Neither calculated nor measured, every value below is a machine-learned model's estimate of what the named method would find. Some random noise has been added.

The ML-estimated HSE06 data give the binding energy of the complex for neutral pair from neutral constituents (energy cost of separating the pair) for Bi on Sr's site next to Fe on Sr's site in tetragonal SrTiO3 (I4/mcm) as 0.7 eV.
Estimated pairing energy for neutral defects (positive = bound) for the Se_{O}-Ti_{Sc} associate in C-type Sc2O3 (ML-estimated HSE06): about 0.1 eV.
For Zr_Zn-F_i in InGaZnO4 (P2/m, chemically ordered alloy), ML-estimated HSE06 gives the binding energy (positive if they attract) (between neutral defects) as about 3.7 eV.
The ML-estimated HSE06 functional places the binding energy (positive if they attract) (between neutral defects) for interstitial Pt next to interstitial W in rutile GeO2 (P42/mnm) at 1.7 eV.
ML-estimated HSE06 | the complex formed by a N atom occupying a Se lattice site and a Cr interstitial defect in SeZn | E_b for neutral pair from neutral constituents (isolated defects minus complex) | about 2.9 eV
Going by ML-estimated HSE06, the complex binding energy (energy cost of separating the pair) for neutral pair from neutral constituents for a barium–hydrogen defect pair (Ba_Ga–H_i) in monoclinic gallium oxide should be 3.80 eV.
For the E_b (neutral defects, positive = bound) for C on O's site next to Zn on Zr's site in monoclinic ZrO2 (P21/c), the ML-estimated HSE06 value is about 2.97 eV.
As for the (Ru_{Ge} + Ruᵢ) complex in quartz-type germanium(IV) oxide, the Eb (neutral defects, isolated defects minus complex) with ML-estimated HSE06 comes out at about 4.6 eV.
This section concerns V_{O}-Be_{La} in rhombohedral LaAlO3, whose binding energy for neutral pair from neutral constituents (energy released on pairing) in ML-estimated HSE06 is 3.9 eV.
What does ML-estimated HSE06 give for the defect binding energy (pair and separate parts all uncharged, positive means bound) of the nearest-neighbour configuration of the Ga_Te substitutional defect and a single vanadium adatom in single-layer MoTe2? 1.2 eV.
